Estimates, from a fitted model

For each compound: ML-estimated band gap [eV]; ML-estimated Debye characteristic temperature [K]; ML-estimated Young's modulus [GPa]
Rb0.02Na1.98CdS2O8 (C2/c) | 5.5 375 60
Ba₄CuF₈O₃Ti | 3.1 302 80
GaBi0.1As0.9 | 0.8 311 100
CaGeP₂ | 1.8 318 63
Ag₂F₂HfS₆Se₂ | 1.8 191 34
AuPdSbSe₃ | 0.67 162 41
Al₂BBi₃O₁₂S | 3.8 354 100
Cd₀.₃Hg₀.₇S | 1.2 174 45
As0.8P0.2 | 0.36 242 60
Sr3Er2SeO9 | 3.9 442 180
As₀.₁₂P₀.₈₈ (Cmce) | 0.20 288 53
Al₂.₉In₀.₁N₄ (Immm) | 4.5 857 300
ZnO₀.₉₉₅₆Br₀.₀₀₄₄ | 3.3 422 120
BaAlSe3 | 2.7 189 37
Al₅Cd₄CsTe₁₂ | 2.2 164 35
Ni3(SbO4)2 | 2.7 518 220